According to an ML model of a learned potential, amorphous Ge74Sc26 oxynitride with 34% N has a mass density of 4.0 g/cm^3.
At the ML-r2SCAN meta-GGA level, ScMgZnAl in F-43m shows a shear modulus G of 50 GPa.
According to ML-r2SCAN meta-GGA, a TiMg3O5(110) slab in #123 has an ionisation energy of 5.7 eV.
According to ML-r2SCAN+rVV10, Cd2Mg3Sr2NaSb5 in #62 has a shear modulus G of 24 GPa.